Estimates, from a fitted model

For each compound: ML-estimated highest phonon frequency [cm⁻¹]; ML-estimated melting temperature [K]; ML-estimated Debye temperature [kelvins]; ML-estimated shear modulus [gigapascals]
HgAl2O4: 800, 1596, 406, 62
PdGdSe3: 230, 1393, 220, 28.1
KSc5S8: 390, 1786, 362, 31.9
MgNaP: 330, 1365, 432, 26.4
AsHO4Sn: 1700, 879, 286, 20.5
FePtS2 (R-3m, rhombohedral): 400, 1406, 281, 41.7
F: 1100, 78.0, 157, 3.52
YbNi4As12: 290, 1153, 326, 54
SnCl4 (C2/c, monoclinic): 400, 294, 135, 4.61
CrGa3(BO3)4: 1400, 1583, 691, 87
CoSb2Pb3O9: 720, 1452, 304, 44.9
NaMn3LuO14S2: 1100, 1160, 416, 39.7
I4/mmm YbMg2Ru2: 320, 1278, 245, 35.0
K0.95Cu0.05DyS2: 270, 1795, 288, 29.2
FeRb3Br5: 190, 757, 140, 6.7
Rb2ZnGe3O8: 930, 1291, 328, 26.1
KMo3RhF22: 830, 459, 214, 9.2
CuLi3O2 (Pnma, orthorhombic): 680, 1201, 561, 43.7
LiBr0.16Cl0.84: 240, 841, 368, 20.0
CuBO3: 1300, 1144, 577, 62
Sn2LiCu: 280, 746, 251, 25.8
BaHg3F8: 380, 930, 195, 17.2
AgBa2Ge3 (Fddd, orthorhombic): 230, 1297, 232, 27.4
Cu2NbTe3: 250, 1170, 195, 21.3
Sr2Fe0.29Ni0.71TeO6: 750, 1770, 405, 55
ZrBaSe3: 260, 1707, 223, 27.0
KSnNO: 720, 1354, 361, 41.8
Zn2Dy2SiO7 (P-42_1m, tetragonal): 910, 1824, 445, 62
NaDyTe2: 160, 1559, 191, 19.4
AgIr6: 210, 2192, 352, 152
Tl2GeF6: 580, 680, 156, 9.4
La3WBr3O6: 760, 1674, 282, 39.0